Machine-learning estimates, not calculations

With ML-HSE06, we obtain for Sc substituting for B paired with a missing N atom in c-BN (remark: shallow levels aren't counted) a ε(+3/+2) referenced to the valence band edge of 0.47 eV.

With ML-estimated HSE06, we obtain for the nearest-neighbour pair of Si substituting for N and substitutional Be on the Al site in wurtzite AlN (remark: shallow levels aren't counted) a transition level above valence band (+2/+1) of 1.82 eV.

Calculations on the first-neighbour pair formed by one Sn atom in place of a host Si atom and a single Se atom replacing Ge in SiGe, ordered as zinc blende (the real alloy is random) with ML-predicted HSE06 yield a binding energy of the +1 complex of 0.3 eV.

With ML-predicted HSE06, we obtain for the nearest-neighbour pair of substitutional Na on the Hf site and substitutional C on the O site in HfO2 in Pca21 (remark: shallow levels aren't counted) a +1/0 charge-state transition energy above the VBM of 3.64 eV.

Calculations on the Mo_Ga-Ni_i complex in β-Ga2O3 with ML-HSE06 yield an energy released by the reaction Mo_Ga(+2) + Ni_i(+2) → Mo_Ga–Ni_i(+4) of -1.48 eV.

Calculations on Ge_i, q = +2 in CdTe (zinc-blende) with ML-r2SCAN yield a migration enthalpy of 0.89 eV.

Calculations on a single S atom replacing Si as a nearest neighbour of substitutional P on the C site in 3C-SiC with ML-HSE06 (remark: shallow levels aren't counted) yield a +3/+2 charge-state transition energy above the VBM of 0.85 eV.

With ML-predicted HSE06, we obtain for Ag substituting for Si immediately neighbouring N occupying one O site in sinoite (Si2N2O) (remark: shallow levels aren't counted) a (0/-1) level measured from the valence band maximum of 1.68 eV.

With ML-estimated HSE06, we obtain for O at a S site beside substitutional Ag on the Mo sublattice in molybdenite (MoS2) in P63/mmc a binding energy (Fermi level at mid-gap) of 0.54 eV.

With ML-predicted r2SCAN, we obtain for migration of interstitial Ge in GaP in F-43m (zinc-blende, charge +2) a diffusion barrier of 1.34 eV.

With surrogate HSE06, we obtain for Cd on Zn's site next to Ga on S's site in zinc-blende ZnS a pair binding energy at total charge 0 of 0.34 eV.

With estimated HSE06, we obtain for the Mg_Si substitutional defect as a nearest neighbour of Zr at a site normally held by Si in β-Si3N4 a E_B (neutral) of 0.55 eV.